Machine-learning estimates, not calculations

compound	method	remark	work of separation [J m⁻²]
tetragonal CoGa3 (111) deposited on cubic TmAu (111)	estimated r2SCAN+rVV10	-	2.73
Fm-3m Al(111) on I-42m Cu2ZnGeSe4(103)	estimated r2SCAN+rVV10	this method failed a lab check: work of separation	0.92
tetragonal Nb5Si3 (100) deposited on hexagonal GaN (10-10)	estimated r2SCAN+rVV10	this method failed a lab check: work of separation	2.66
P-3m1 Co2AlSi2(0001) on P63/mmc Lu(10-10)	estimated r2SCAN+rVV10	-	3.69
hexagonal LaCu2 (0001) deposited on α-Ga (100)	estimated r2SCAN+rVV10	-	2.51
tetragonal Pd4Se (100) deposited on perovskite NdScO3 (001)	estimated r2SCAN+rVV10	this method failed a lab check: work of separation	1.79
orthorhombic Cu3Sn (001) deposited on tetragonal Ba2ZrO4 (001)	estimated r2SCAN+rVV10	this method failed a lab check: work of separation	0.97
rock-salt HgPo (100) deposited on MAX-phase Ti2AlN (0001)	estimated r2SCAN+rVV10	-	3.09
interface between Y (0001) and MgTiO3 (10−14) (ilmenite type)	estimated r2SCAN+rVV10	this method failed a lab check: a work of adhesion's change between two substrates	1.93
tetragonal Ta5Si3 (110) deposited on α-AlAsO4 (10-12)	estimated r2SCAN+rVV10	this method failed a lab check: work of separation	3.95
fcc Au (100) deposited on cubic ZnAl2O4 (100)	estimated r2SCAN+rVV10	this method failed a lab check: work of separation	1.04
D88 Ti5Si3 (10-10) deposited on NaCl-type NaH (100)	estimated r2SCAN+rVV10	this method failed a lab check: work of separation	1.29
β-Ta2N (10-10) deposited on cubic YIr2 (110)	estimated r2SCAN+rVV10	-	4.28
P-3m1 SiTe2(01-11) on I4/mmm ZrH2(101)	estimated r2SCAN+rVV10	-	1.47
cubic RhSi (111) deposited on hexagonal WSe2 (0001)	estimated r2SCAN+rVV10	this method failed a lab check: work of separation	1.1
P63/mmc Tl(10-10) on P4/mbm Nb3B2(110)	estimated r2SCAN+rVV10	-	2.34